Surrogate-model predictions

| Compound | Method | Work of separation [J/m²] |
|---|---|---|
| Fm-3m HgPo(100) on Cmmm Ta5B6(111) | estimated r2SCAN+rVV10 | 2.1 |